# ML estimates for materials that may not exist

When Ba10VCo6O21 (space group P-1) is calculated with ML-r²SCAN+U, the valence band DOS mass is 8.3 mₑ.

When orthorhombic Cs₂CoTiSe₄ (space group Fddd) is calculated with ML-r²SCAN+rVV10, the valence band DOS mass is 7.8 mₑ.